compound & symmetry & case & method & remark & result \\
\hline
HfPd$_{3}$ on BeTe(001) & - & - & ML-r²SCAN with HSE06 band edges & this method failed a lab check & n-type barrier height 1.9 eV \\
a-Si$_{0.83}$Sc$_{0.17}$O$_{1.77}$N$_{0.09}$ & - & - & an ML model of a learned potential & - & dens. 2.4 g/cc \\
Gd$_{2}$OS$_{2}$ & P2$_{1}$/c & O$_{S}$ center & ML-r²SCAN with HSE06 band edges & further charges may be stable & transition level ε(+/0) measured from the VBM 0.3 eV \\
amorphous Si12Ge7Te81 & - & - & ML-r²SCAN+rVV10 & a learned potential made the glass & modulus of elasticity 18 GPa \\